{"formula": "CoLu", "sg": "Pm3̄m", "xc": "ML-r2SCAN", "unscreened plasma energy of free electrons [eV]": 3.71}
{"formula": "Nb6FGe", "sg": "Pm-3", "xc": "ML-r2SCAN", "unscreened plasma energy of free electrons [eV]": 3.21}
{"formula": "In₂PtSc", "sg": "Cmcm", "xc": "ML-r2SCAN", "unscreened plasma energy of free electrons [eV]": 3.97}
{"formula": "Ca₃FeGa₄Ge₁₀", "sg": "P6̄m2", "xc": "ML-r2SCAN", "unscreened plasma energy of free electrons [eV]": 2.64}
{"formula": "Cu₃MgSi₂", "sg": "P4/mmm", "xc": "ML-r2SCAN", "unscreened plasma energy of free electrons [eV]": 6.90}
{"formula": "HfIr₈Mg₃", "sg": "P3m1", "xc": "ML-r2SCAN", "unscreened plasma energy of free electrons [eV]": 3.58}
{"formula": "IrSiZr", "sg": "Pnma", "xc": "ML-r2SCAN", "unscreened plasma energy of free electrons [eV]": 2.97}
{"formula": "Y2SnP", "sg": "Cmcm", "xc": "ML-r2SCAN", "unscreened plasma energy of free electrons [eV]": 2.87}
{"formula": "RuW₃", "sg": "Fm3̄m", "xc": "ML-r2SCAN", "unscreened plasma energy of free electrons [eV]": 6.09}
{"formula": "In₃Mn₂Si₄", "sg": "C2/m", "xc": "ML-r2SCAN", "unscreened plasma energy of free electrons [eV]": 2.91}
{"formula": "Bi₉Hf₁₂Si₂Zr₆", "sg": "Pmc2₁", "xc": "ML-r2SCAN", "unscreened plasma energy of free electrons [eV]": 2.35}
{"formula": "Ca₄N₁₁Nb₃ScTc₁₂", "sg": "C2/m", "xc": "ML-r2SCAN", "unscreened plasma energy of free electrons [eV]": 2.89}